Na3Cu2IrO6 [Pba2]
functional: ML-r2SCAN
highest polar longitudinal frequency: 682 cm-1

Al$_3$MnTi$_2$ [No. 65]
functional: ML-r2SCAN
log moment slope with log volume: 1.6

CrTi2O7 [P-1]
functional: ML-r²SCAN with spin–orbit coupling
conduction spin splitting: 0 meV

MoP$_2$V [No. 157]
functional: ML-r2SCAN
size of the spin polarisation at Fermi level: 1 %

AgCu$_6$Mo$_3$WZn$_{12}$ [No. 5]
functional: ML-r2SCAN
states at Fermi level: 0.35 per eV per atom

SrAu2SnGe [P4/nmm]
functional: ML-r2SCAN
interband ε2 (1 eV): 21

HInSe$_2$ [No. 33]
functional: ML-r2SCAN
estimated least direct gap: 1.7 eV

In4Ru [I4/m]
functional: ML-r2SCAN
lowest plasmon: 13 eV

InMoNb$_{14}$ [No. 123]
functional: ML-r2SCAN
transverse sound speed: 2.1 km/s

AlCuMg$_6$Sr$_2$ [No. 164]
functional: ML-r2SCAN
reflectance (633 nm): 69 %

Ru$_2$Y$_5$ [No. 15], (100) face
functional: ML-r2SCAN
tensile surface stress averaged over directions: 1.0 N/m

CoMg$_2$O$_6$V [No. 146]
functional: ML-r²SCAN+U
Poisson ratio: 0.29

In$_2$YZn$_6$ [No. 191]
functional: ML-r2SCAN
plasmonic quality −ε1/ε2 at 633 nm: 0.6

Ca$_2$Fe$_5$Ga$_{18}$Ir [No. 11]
functional: ML-r2SCAN
states at Fermi level: 0.33 per eV per atom

As$_3$Ca$_6$HgNP$_2$ [No. 29]
functional: ML-r²SCAN+rVV10 and r²SCAN
largest thickness coupling k2: 0.9 %

AuCaLaRh [No. 38]
functional: ML-r2SCAN
hydrostatic bulk modulus: 65 GPa

Al$_2$CaIn$_2$Ir [No. 51]
functional: ML-r2SCAN
interband ε2 (1 eV): 12

Nb2O5 [Cmcm]
functional: ML-r2SCAN
hole Frohlich coupling: 4

S4H12F6N10Ge [P-1]
functional: ML-r²SCAN with spin–orbit coupling
valence spin splitting coefficient α: 0.000 eV Å

B$_4$FrH$_{16}$Sc [No. 88]
functional: ML-r2SCAN
hole mass (along c): 10 m_e

AuGe$_4$NbSi$_4$ [No. 123]
functional: ML-r²SCAN+rVV10
volume: 18 Å³ per atom

C$_6$Mn$_5$Mo [No. 12]
functional: ML-r2SCAN
permittivity at 633 nm (ε1): 6

Cr$_5$IrRh$_4$ [No. 2]
functional: ML-r2SCAN
cohesive energy: 4.8 eV/atom

Hf$_8$La$_6$PdRh [No. 123]
functional: ML-r2SCAN
elastic constant (C13): 42 GPa